A fitted model's guesses for known or invented materials (not simulated directly).

1. HoV3Se8 (space group R-3m): ML-r2SCAN √⟨v_F²⟩ 2.28 ×10⁵ m/s